Estimated by a model fitted to DFT

monoclinic HfO2, Lu on Hf's site next to interstitial N; surrogate HSE06 (remark: shallow levels aren't counted); 0/-1 transition level relative to the CBM (downward): 2.86 eV